Properties predicted by machine learning (not first-principles results).

Formula & Symmetry & Functional & Result \\
\hline
trigonal strontium calcium magnesium phosphide Sr$_2$CaMg$_6$P$_6$ & No. 164 & ML-r2SCAN & C$_{13}$ 28 GPa \\
Ac3CO2 & Immm & ML-r2SCAN & sound velocity v$_T$ (shear mode) 2.42 km s⁻¹ \\
CsLiNpTe3 & Cmcm & ML-r²SCAN+rVV10 & hole mass parallel to the c-axis 1.47 m₀ \\
monoclinic CH$_6$FeN$_{10}$ & No. 14 & ML-r²SCAN+rVV10 shifted to the HSE06 gap & E$_{onset}$ (direct absorption, α = 1/μm) 3.48 eV \\
Sc4Ni4SeS3O24 & P42nm & ML-r²SCAN+U & separation between the lowest conduction band and the next one of the same spin 0.05 eV \\
tetragonal intermetallic Mg$_3$ZnAl$_{12}$ & No. 123 & ML-r2SCAN & reflectance at 450 nm 89.3 % \\
Ni3GeSe5 & P-3m1 & ML-r²SCAN+rVV10 & spontaneous magnetization 0.010 T \\
tetragonal intermetallic ScRh$_8$ & No. 139 & ML-r2SCAN & maximum ρλ over the transport axes 9.3 ×10⁻¹⁶ Ω m² \\